Surrogate-model predictions

crystal	functional	remark	result
hexagonal MnBi(101̄0)/orthorhombic BaPd(010)	ML-r2SCAN+rVV10	-	work of interfacial separation 1.07 J/m2
α-W(110)/cubic LaSe(100)	ML-r2SCAN+rVV10	-	work of interfacial separation 1.98 J/m2
Pm-3m NdHg(111) on Fm-3m Co2MnSi(111)	ML-r2SCAN+rVV10	-	work of interfacial separation 3.29 J/m2
orthorhombic Pd₇Se₄(110)/tetragonal CuInS₂(101)	ML-r2SCAN+rVV10	this method failed a lab check: work of separation	work of interfacial separation 1.37 J/m2
N-ended ε-Fe2N-type Ta₂N(112̄1)/Li(110) interface	ML-r2SCAN+rVV10	this method has passed no lab check, and failed one on pairs that react	work of separation (WoS) 2.07 J/m2
tetragonal SnO₂(110)/cubic K₂PtCl₆(110)	ML-r2SCAN+rVV10	-	work of interfacial separation 0.42 J/m2
α-Ta(110)/monoclinic Y₂Si₂O₇(010)	ML-r2SCAN+rVV10	this method failed a lab check: work of separation	work of interfacial separation 1.39 J/m2
cubic LiCl(100)/cubic Cs₂TeBr₆(100)	ML-r2SCAN+rVV10	-	work of interfacial separation 0.16 J/m2
hexagonal WC(112̄0)/trigonal Se(101̄0)	ML-r2SCAN+rVV10	this method failed a lab check: work of separation	work of interfacial separation 2.81 J/m2
tetragonal NbTe₄(100)/monoclinic ZnWO₄(111)	ML-r2SCAN+rVV10	this method failed a lab check: work of separation	work of interfacial separation 0.36 J/m2
P-62m Pt2Ge(10-11) on Fm-3m HfC(100)	ML-r2SCAN+rVV10	-	work of interfacial separation 2.95 J/m2
cubic Laves phase ScNi₂(110)/cubic MgPd(110)	ML-r2SCAN+rVV10	-	work of interfacial separation 3.02 J/m2
RuAl(110) on MgF2(100) (rutile structure)	ML-r2SCAN+rVV10	this method failed a lab check: a work of adhesion's change between two substrates	work of separation (WoS) 0.39 J/m2
hexagonal VB₂(101̄2)/orthorhombic HfSi₂(010)	ML-r2SCAN+rVV10	-	work of interfacial separation 3.83 J/m2
cubic ScSe(100)/cubic Mo₃Si(100)	ML-r2SCAN+rVV10	-	work of interfacial separation 2.07 J/m2
Cmcm TaB(001) on P-4m2 InGaSb2(100) [zincblende (110)]	ML-r2SCAN+rVV10	this method failed a lab check: work of separation	work of interfacial separation 2.07 J/m2
P63/mmc Hf(10-11) on P63/mmc Mg(0001)	ML-r2SCAN+rVV10	-	work of interfacial separation 2.32 J/m2
rock salt-type NaF(001)/Ta(110) interface	ML-r2SCAN+rVV10	this method failed a lab check: a work of adhesion's change between two substrates	work of separation (WoS) 0.46 J/m2
fcc Co(110)/α-W(110)	ML-r2SCAN+rVV10	-	work of interfacial separation 5.21 J/m2
F-43m ZnSe(110) on I41/amd ScVO4(101)	ML-r2SCAN+rVV10	-	work of interfacial separation 0.47 J/m2
FeSi-type RhSi(110)/Mg(0001) interface	ML-r2SCAN+rVV10	this method has passed no lab check, and failed one on pairs that react	work of separation (WoS) 2.01 J/m2
Cu(001) on GeO2(110) (rutile structure)	ML-r2SCAN+rVV10	this method failed a lab check: a work of adhesion's change between two substrates	work of separation (WoS) 1.48 J/m2
Nb-ended aluminium diboride-type NbB₂(0001)/CuZn(110) interface	ML-r2SCAN+rVV10	this method has passed no lab check, and failed one on pairs that react	work of separation (WoS) 3.97 J/m2
bct Pa(110)/hexagonal LaCu₂(101̄1)	ML-r2SCAN+rVV10	-	work of interfacial separation 2.67 J/m2